Machine-learning estimates, not calculations

fcc Th(110) on top of delafossite PtCoO2(01-12) by estimated r2SCAN+rVV10 -> work of separation 3.3 J/m²
P63/mmc Ru(0001) on R-3c TeO3(01-12) by estimated r2SCAN+rVV10 (remark: this method failed a lab check: work of separation) -> work of separation 3.8 J/m²
R-3m Sb(01-15) on P6/mmm NdGa2(0001) by estimated r2SCAN+rVV10 -> work of separation 2 J/m²
P63/mmc BaNiO3(10-10) on P63/mmc K3As(0001) by estimated r2SCAN+rVV10 -> work of separation 1 J/m²
orthorhombic BaBr2(001) on top of trigonal Tm2O2S(0001) by estimated r2SCAN+rVV10 -> work of separation 0.4 J/m²
cubic LaPd3(100) on top of cubic Ir(110) by estimated r2SCAN+rVV10 -> work of separation 4.1 J/m²
Rh(001) on B2O3(01−11) (trigonal boria structure) by estimated r2SCAN+rVV10 (remark: this method failed a lab check: a work of adhesion's change between two substrates) -> work of separation 0.5 J/m²
R-3m RbDyO2(10-14) on F-43m InAs(110) by estimated r2SCAN+rVV10 -> work of separation 0.5 J/m²
I4/mcm Ni2B(101) on Pnma Ir2Si(001) by estimated r2SCAN+rVV10 -> work of separation 4.1 J/m²
hexagonal ScB2(11-20) on top of monoclinic Hf2Te(100) by estimated r2SCAN+rVV10 -> work of separation 2.5 J/m²
hexagonal Sr(10-11) on top of MoSi2-type TaNi2(110) by estimated r2SCAN+rVV10 -> work of separation 2.1 J/m²
cubic RbCaF3(110) on top of trigonal BiPO4(10-10) by estimated r2SCAN+rVV10 -> work of separation 1.1 J/m²